Calculated results with some random noise added

At the approximate HSE06 level, a complex of Ta at a Hf site and a N_i interstitial in monoclinic HfO2 (remark: Ta_Hf–N_i(-2) can rearrange into a lower defect; Ta_Hf–N_i can rearrange into a lower defect; N_i(-3) can rearrange into a lower defect; the host may rearrange around N_i(-3); N_i can rearrange into a lower defect) shows a binding energy (attraction positive) for Ta_Hf(+1) + N_i(-3) → Ta_Hf–N_i(-2) of 1.14 eV.
According to approximate r2SCAN, the Se_Si–V_Si complex in the +1 charge state in 4H-SiC (unpaired electrons: 1) has a migration energy (within the (0 0 1) plane) of 6.09 eV.